At the ML-r²SCAN level, a neutral Co vacancy in Sr3Co5 in P-62m (Co-rich) shows a formation energy E_f of 0.35 eV.